Estimated by a model fitted to DFT

Crystal & Theory & Remark & Ideal work of separation [J m⁻²] \\
\hline
Fm-3m nickel(111)/P4mm barium titanate (100) & surrogate r2SCAN+rVV10 & this method failed a lab check: work of separation & 1.6 \\
P6/mmm yttrium disilicide (11-20)/Im-3m iron(100) & surrogate r2SCAN+rVV10 & - & 3.6 \\